formula; space group; functional; VB spin splitting [meV]
AlNdO₁₂Pb₃Ti₃; Cm; ML-r²SCAN + SOC; 12.57